Estimates from a network trained on simulations for known or invented materials (not calculations)

When Pb3O2(SeO4) (P2_1/m, #11) is calculated with ML-r2SCAN+rVV10, the n-type DOS effective mass is 2.0 mₑ.
We ran ML-r2SCAN+rVV10 on C28H34P4O2 (P-1, #2) and found that its n-type DOS effective mass is 5 mₑ.
When Na3Mg3Cd2As2P5 (Pnna, #52) is calculated with ML-r2SCAN, the n-type DOS effective mass is 0.8 mₑ.
We ran ML-r2SCAN+rVV10 on K2Ac2USe6 (C2/m, #12) and found that its n-type DOS effective mass is 10 mₑ.
When O5H7N3S (P2_1/c, #14) is calculated with ML-r2SCAN+rVV10, the n-type DOS effective mass is 0.8 mₑ.
When C10H10N4O2 (P-1, #2) is calculated with ML-r2SCAN+rVV10, the n-type DOS effective mass is 6 mₑ.
We ran ML-r2SCAN on Ca2Al2Hf2O9 (Imma) and found that its n-type DOS effective mass is 0.7 mₑ.
We ran ML-r2SCAN+U on Zn3Cr2Si3O12 (Cc, #9) and found that its n-type DOS effective mass is 4 mₑ.
When Li4TiS4 (I-42m, #121) is calculated with ML-r2SCAN, the n-type DOS effective mass is 3 mₑ.
We ran ML-r2SCAN+U on Ca2Hf9Pb4O24 (P-1) and found that its n-type DOS effective mass is 1.8 mₑ.
We ran ML-r2SCAN+rVV10 on KLiMgS2 (I-4m2, #119) and found that its n-type DOS effective mass is 0.3 mₑ.
When LiAsO2 (R-3m, #166) is calculated with ML-r2SCAN+U, the n-type DOS effective mass is 1.6 mₑ.